# Approximate values from a learned model

We ran ML-r²SCAN+rVV10 on Br2CaIK in I4/mcm, tetragonal and found that its hole mass is 2.13 m_e. When a fcc Al(100)/trigonal BaMg2Sb2(10-11) Schottky contact is calculated with ML-r²SCAN+rVV10 with HSE06 band edges (remark: this method failed a lab check), the electron barrier is 0.60 eV. When tetragonal Ba4Sb2O(001)/ferroelectric orthorhombic HfO2(110) is calculated with ML-r²SCAN+rVV10 (remark: this method failed a lab check), the work of separation is 1.22 J/m². We ran ML-r2SCAN on Cu3O12RaZr4 in Im-3, cubic and found that its hole mass is 4.4 m_e.